Learned estimates of DFT results for possibly hypothetical materials (not first-principles results).

Calculations on the (010) surface of monoclinic Sc2MoO6 in P2/c (from the bulk band edges) with ML-r2SCAN yield an E_vac − E_VBM of 7.70 eV.
With ML-HSE06, we obtain for the (110) surface of orthorhombic Ag3PS4 in Pmn21 (from the bulk band edges) an E_vac − E_VBM of 5.98 eV.
Calculations on the (101) surface of triclinic CdNiP2O7 in P-1 (from the bulk band edges) with ML-r2SCAN yield an E_vac − E_VBM of 7.85 eV.
Calculations on the (120) surface of CoZr7O16 in P1 (from the bulk band edges) with ML-HSE06 yield an E_vac − E_VBM of 7.41 eV.
With ML-HSE06, we obtain for the (113) surface of tetragonal Mg15ZnO16 in P4/mmm (from the bulk band edges) an E_vac − E_VBM of 5.87 eV.
With ML-r2SCAN, we obtain for the (100) surface of orthorhombic Ca3Li2O7 in Cmc21 (from the bulk band edges) an E_vac − E_VBM of 4.07 eV.
Calculations on the (131) surface of monoclinic FrSc5S8 in C2/m (from the bulk band edges) with ML-r2SCAN yield an E_vac − E_VBM of 5.55 eV.
Calculations on the (100) surface of tetragonal AcSF in P4/nmm (from the bulk band edges) with ML-HSE06 yield an E_vac − E_VBM of 5.77 eV.
Calculations on the (110) surface of orthorhombic MgGa2O4 in Imma (from the bulk band edges) with ML-r2SCAN yield an E_vac − E_VBM of 6.60 eV.
With ML-HSE06, we obtain for the (001) surface of tetragonal ZrO(PO4) in P4/n (from the bulk band edges) an E_vac − E_VBM of 9.67 eV.
With ML-HSE06, we obtain for the (20-1) surface of monoclinic C3H5N9O4 in P21/m (from the bulk band edges) an E_vac − E_VBM of 7.57 eV.
With ML-HSE06, we obtain for the (100) surface of orthorhombic LiCo(SO4)F in Pnma (from the bulk band edges) an E_vac − E_VBM of 8.25 eV.
With ML-HSE06, we obtain for the (112) surface of monoclinic SnN2S2 in C2/m (from the bulk band edges) an E_vac − E_VBM of 6.97 eV.
With ML-HSE06, we obtain for the (301) surface of Mg17Be6Te8Se3O12 in I4/mmm (from the bulk band edges) an E_vac − E_VBM of 5.02 eV.
With ML-HSE06, we obtain for the (221) surface of orthorhombic BaMoO4 in Cmmm (from the bulk band edges) an E_vac − E_VBM of 7.36 eV.
With ML-r2SCAN, we obtain for the (10-10) surface of rhombohedral CaEu(CO3)2 in R-3 (from the bulk band edges) an E_vac − E_VBM of 3.15 eV.
With ML-HSE06, we obtain for the (172) surface of SrHg2Se3 in Imm2 (from the bulk band edges) an E_vac − E_VBM of 5.68 eV.
Calculations on the (31-1) surface of monoclinic CaGa4O7 in C2/c (from the bulk band edges) with ML-r2SCAN yield an E_vac − E_VBM of 7.35 eV.
With ML-r2SCAN, we obtain for the (10-1) surface of monoclinic BaY2O4 in C2/m (from the bulk band edges) an E_vac − E_VBM of 4.63 eV.
With ML-r2SCAN, we obtain for the (111) surface of monoclinic MgGd4O7 in Cm (from the bulk band edges) an E_vac − E_VBM of 5.54 eV.
Calculations on the (0001) surface of rhombohedral HErS2 in R-3m (from the bulk band edges) with ML-r2SCAN (remark: 4f levels left out) yield an E_vac − E_VBM of 5.39 eV.
Calculations on the (01-1) surface of triclinic Cs2UCl4F2 in P-1 (from the bulk band edges) with ML-r2SCAN+U yield an E_vac − E_VBM of 5.37 eV.
With ML-HSE06, we obtain for the (10-17) surface of rhombohedral SnP2S6 in R3 (from the bulk band edges) an E_vac − E_VBM of 6.87 eV.
With ML-r2SCAN, we obtain for the (010) surface of orthorhombic BaMg3O4 in Aem2 (from the bulk band edges) an E_vac − E_VBM of 4.81 eV.